Machine-learning estimates, not calculations

Within ML-predicted HSE06, the Al_Hf substitutional defect immediately neighbouring a vacancy on the O sublattice in HfZrO4 (space group Pc) (an ordered alloy) (remark: shallow levels aren't counted) is found to have a location of ε(0/-1) above the valence band edge of 4.37 eV.